Crystal  Symmetry  Theory  Result
lanthanum tin germanide (LaSn2Ge)  P4/mmm, #123  ML-DFT-r2SCAN  bare plasma frequency ωpl 7.09 eV
lanthanum nickel sulfide (La2Ni3S3)  Pmmm, #47  ML-DFT-r2SCAN  bare plasma frequency ωpl 1.68 eV
intermetallic Sc6Ga5Co10Sn  I4/m, #87  ML-DFT-r2SCAN  bare plasma frequency ωpl 2.18 eV
CaLaAu2  Fm-3m  ML-DFT-r2SCAN  bare plasma frequency ωpl 5.34 eV
Sr2Mg8AgIr2Pd  Pc  ML-DFT-r2SCAN  bare plasma frequency ωpl 3.50 eV
Ta3TiNi4Te8Ru4  F222  ML-DFT-r2SCAN  bare plasma frequency ωpl 1.55 eV
intermetallic MnRh4Ga3  Pmmm, #47  ML-DFT-r2SCAN  bare plasma frequency ωpl 3.74 eV
palladium copper carbide (PdCuC)  P1, #1  ML-DFT-r2SCAN  bare plasma frequency ωpl 3.74 eV
Fe6GeSi  Fmmm, #69  ML-DFT-r2SCAN  bare plasma frequency ωpl 4.89 eV
zirconium tantalum vanadium germanide (ZrTaV2Ge2)  P4mm, #99  ML-DFT-r2SCAN  bare plasma frequency ωpl 3.39 eV
intermetallic Zr4FeGa  P4/mcc, #124  ML-DFT-r2SCAN  bare plasma frequency ωpl 2.36 eV
As2GeTeY4  P2/m, #10  ML-r²SCAN+rVV10  bare plasma frequency ωpl 1.93 eV
intermetallic ZnIn2Rh2Au  Pmmm, #47  ML-DFT-r2SCAN  bare plasma frequency ωpl 5.27 eV
intermetallic MoRu6Ga5  Cmmm, #65  ML-DFT-r2SCAN  bare plasma frequency ωpl 3.91 eV
CaLa4Y4  P-1  ML-DFT-r2SCAN  bare plasma frequency ωpl 1.81 eV
Sr5Zn  Amm2  ML-DFT-r2SCAN  bare plasma frequency ωpl 2.16 eV
Ba2Ga7Si  P-4m2  ML-DFT-r2SCAN  bare plasma frequency ωpl 4.49 eV
scandium iron boride (ScFe4B2)  Cmmm, #65  ML-DFT-r2SCAN  bare plasma frequency ωpl 4.62 eV
intermetallic Zr2MgMo  Pmmm, #47  ML-DFT-r2SCAN  bare plasma frequency ωpl 4.04 eV
Sc4MgRh3  P4/mmm  ML-DFT-r2SCAN  bare plasma frequency ωpl 3.67 eV
intermetallic Sc2AgRh4Al  P4/mmm, #123  ML-DFT-r2SCAN  bare plasma frequency ωpl 4.44 eV
La3O3Te12Ti4  Cmcm, #63  ML-PBEsol, from the Fermi surface  mean free-carrier plasma frequency ωpl 3.47 eV
Ir2La3Pd2RhV  P3m1, #156  ML-DFT-r2SCAN  bare plasma frequency ωpl 2.52 eV
NbV6Ni2Ag2Rh4  P-3m1  ML-DFT-r2SCAN  bare plasma frequency ωpl 2.68 eV